A fitted model's guesses for known or invented materials.

formula & symmetry & system & method & remark & result \\
\hline
CsS$_{4}$SrV & P4$_{2}$/mmc & - & ML-r2SCAN+rVV10 & - & bulk modulus 29.2 GPa \\
CrNiPt$_{6}$ & P4/mmm & - & ML-r2SCAN & - & formation energy -0.21 eV/atom \\
Bi$_{4}$S$_{3}$ & R$\bar{3}$m & (10$\bar{1}$7) facet & ML-LDA & - & work function 4.38 eV \\
MgHf2O5 & Cmcm & Mo on Hf's site & ML-HSE06 & further charges may be stable & transition level above valence band (0/-1) 4.65 eV \\
La2MnCd3Bi6Te16 & P21/m & - & ML-r2SCAN & - & static dielectric constant 39.0 \\
R$\bar{3}$m Ba$_{3}$V$_{2}$O$_{8}$(01$\bar{1}$2)/F$\bar{4}$3m InSb(100), coincidence cell 2 & - & - & ML-r2SCAN+rVV10 & this method failed a lab check & work of separation 0.56 J/m² \\
BC$_{4}$LiN$_{4}$ & P$\bar{4}$3m & - & ML-r2SCAN+rVV10 & without LO-TO splitting & highest zone-center phonon frequency 2304 cm-1 \\
P6$_{3}$/mmc Co(0001)/P2$_{1}$2$_{1}$2$_{1}$ ZnO$_{2}$H$_{2}$(001) & - & - & ML-r2SCAN+rVV10 & this method failed a lab check & work of separation 1.47 J/m² \\
tetragonal Ge$_{2}$O$_{7}$Tm$_{2}$ & - & - & ML-r2SCAN & without LO-TO splitting & highest zone-center phonon frequency 894 cm-1 \\
Ca2Y5Lu5O17 & P-1 & - & ML-HSE06 & - & electronic permittivity 3.60 \\
BaSe$_{4}$Te & C2/c & - & ML-r2SCAN+rVV10 & - & bulk modulus 25.1 GPa \\
Mo(110)/monolayer HfSe$_{2}$ contact & - & - & ML-r2SCAN+rVV10 & - & unrelaxed work of separation 1.57 J/m² \\